Estimates, from a fitted model

Columns: ML-estimated energy gap [electron volts]; ML-estimated formation enthalpy per atom [eV/atom]; ML-estimated rigidity [GPa]
Na0.5Sn0.08Si0.92Pb1.75S4: 2.15 -0.74 17
CuBiSe0.8S0.2O: 0.83 -0.74 34
Co3LiSn2O6: 1.69 -1.5 41
YMnS2Cl: 2.59 -1.9 22
Cs2VCuS4: 1.80 -1.1 10
Eu2MnMgO6: 1.95 -3.0 80
Ba2Ag19Ru3S16: 0.76 -0.38 17
AgRhSe2: 0.52 -0.35 22
Cu3TiSe4: 1.44 -0.64 21
RbDySe2: 3.05 -2.0 24
BeTl2SiSe4: 1.94 -0.59 14
BaSnS3: 1.69 -1.4 28
Na2Cd3S4: 2.71 -0.9 16
Se0.92Te0.08: 1.69 0.02 11
TaTeH6C2Br5: 1.65 -0.51 6.1
Te8AgGa5: 1.05 -0.42 19
GaSiAgS0.1Se3.9: 2.61 -0.58 20
CsScO2 (R-3m, No. 166): 4.63 -3.0 45
SrCdSiSe4 (Ama2, No. 40): 2.92 -1.1 19
AgY0.99Tb0.01Te2O6: 3.34 -1.7 26
KVCu3S4: 1.64 -0.8 18
Na2S0.2Se0.8: 2.13 -1.2 16
Na2LuBi2I9O25: 3.63 -0.9 20
Sc5.88Pb0.12TeO12: 4.42 -3.4 80